Crystal & Space group & System & Theory & Remark & Result \\
\hline
cubic AuZn(100)/hexagonal BaAgP(11$\bar{2}$0) Schottky contact, lattice match 2 & - & - & ML-r2SCAN+rVV10 with HSE06 band edges & this method failed a lab check & n-type barrier height 0.4 eV \\
P6/mmm YCu5(0001) on Pnma NiGe(101) & - & - & ML-r2SCAN+rVV10 & this method failed a lab check & work of separation 3.2 J m⁻² \\
Li$_2$W(SeO$_4$)$_2$ & P2$_1$/c, no. 14 & - & ML-HSE06 & - & estimated E$_{gap}$ 4.9 eV \\
MgAgAu$_{14}$ & P4/mmm, no. 123 & - & ML-HSE06 & - & estimated E$_{gap}$ 0.0 eV \\
CaLa$_3$Y$_9$Mg$_3$Re$_8$ & I4/mmm, no. 139 & - & ML-r²SCAN & - & K$_0$ 59 GPa \\
Re4PS8Br2 & P-1 & (001) surface & ML-r2SCAN+rVV10 & - & surface energy γ 0.1 J m⁻² \\
SrRh$_5$P$_3$ & Cmcm, no. 63 & - & ML-r2SCAN, from the Fermi surface & - & ⟨ω$_p$⟩ 2.3 eV \\
La$_{0.5}$Y$_{0.5}$Sc$_{0.75}$Lu$_{0.25}$O$_3$/LaSc$_x$Lu$_{1-x}$O$_3$ (x = 0.75) interface, pseudomorphic on LaScO$_3$(001) & - & - & an ML model of a dielectric-dependent hybrid + spin-orbit coupling & this method failed a lab check & valence band step from the second layer to the first layer 0.0 eV \\
a-Si$_{17}$C$_{38}$H$_{45}$ (mass density 2.152 g cm⁻³) & - & - & ML-r2SCAN+rVV10 & a learned potential made the glass & formation energy per atom 0.0 eV per atom \\
niobium monoarsenide & Pnma, no. 62 & - & ML-r²SCAN & - & K$_0$ 161 GPa \\
V$_2$Rh$_3$Ir$_3$ & Amm2, no. 38 & - & ML-r²SCAN & - & K$_0$ 314 GPa \\
AlAs$_{1-x}$Sb$_x$ (x = 0.375)/Al$_{0.9375}$Ga$_{0.0625}$As$_{0.375}$P$_{0.625}$ interface, pseudomorphic on AlP(001) & - & - & ML-HSE06 + spin-orbit coupling & this method failed a lab check & conduction band step from the first layer to the second layer 0.1 eV \\